Source of all values: a machine-learned model estimating the named method's output, not calculations or measurements. Some random noise has been added.

Turning to the Nb(110)/SrO-ended cubic perovskite-type SrTiO3(001) boundary decorated with 3.3 atoms/nm² of C (remark: this method failed a lab check: a work of adhesion's change between two substrates), the ML-predicted r2SCAN+rVV10 relaxed work of separation (impurity left on the energetically preferred surface) amounts to about 1.2 J/m².
The table lists the ML-predicted r2SCAN+rVV10 work of separation after relaxation for Au(111) on Re-ended ReB2(0001) (rhenium diboride structure) with 9.8e14 F atoms per square centimetre between them (remark: this method has passed no lab check, and failed one on pairs that react) as about 0.4 J/m2.
Next is the nearest-neighbour pair of Sc substituting for Ge and one Nb atom in place of a host Ge atom in SiGe, ordered as zinc blende (the real alloy is random), where ML-predicted HSE06 puts the complex binding energy (sum of the two neutral formation energies minus that of the neutral pair) at 1.4 eV.
The ML-predicted r2SCAN+rVV10 functional places the work of adhesion (energy per area to part the interface into relaxed surfaces, leaving the impurity where the energy is lower) for the Ca(001)/ReB2(11-20) (rhenium diboride structure) boundary decorated with Zr at a coverage of 0.62 ML (remark: this method has passed no lab check, and failed one on pairs that react) at about 2.5 J/m2.
This section concerns Hf5Ge3 on Si(111) with the S-on-Si substitution at the interface (remark: an idealized interface), whose best-site segregation energy in ML-predicted r2SCAN is -2.61 eV.
The ML-predicted r2SCAN+rVV10 functional places the work of separation (relaxed, with the impurity staying on whichever surface gives the lower energy) for TiN(001) on Y2O3(110) (bixbyite structure) with Cl at 0.56 monolayer coverage between them (remark: this method failed a lab check: a work of adhesion's change between two substrates) at 0.68 J/m².
The best-site segregation energy (interface minus semiconductor interior) for C at a site normally held by Si at the interface between amorphous Ga0.9Al0.1O1.5 and Si(001) (remark: an idealized interface; a learned potential made the glass), according to ML-predicted r2SCAN, is about -1.26 eV.
The predicted relaxed work of separation (cost per unit area of detaching the film, with the impurity on the more favourable face) for the Nb(110)/A-type sesquioxide-type La2O3(0001) interface after the addition of N at an areal density of 6.4 nm^-2 (remark: not checked against measurements), using ML-predicted r2SCAN, is 1.4 J/m².
